Crystal & Symmetry & Case & Method & Ionisation energy [eV] \\
\hline
monoclinic Ba₂Sr₂NpSc₂AsO₁₂ & P2₁/c & (011) surface plane & ML-r2SCAN+U & 4.12 \\